{"compound": "β-AlGaO3/β-In0.25Ga1.75O3 on β-Al0.25Ga1.75O3(010)", "method": "an ML model of a dielectric-dependent hybrid + spin-orbit coupling", "remark": "this method failed a lab check", "hole barrier from the first layer into the second [eV]": 0.02}
{"compound": "β-Al0.5Ga1.5O3/β-Al0.5In0.5GaO3 grown on β-Al1.25Ga0.75O3(010)", "method": "an ML model of a dielectric-dependent hybrid + spin-orbit coupling", "remark": "this method failed a lab check", "hole barrier from the first layer into the second [eV]": -0.23}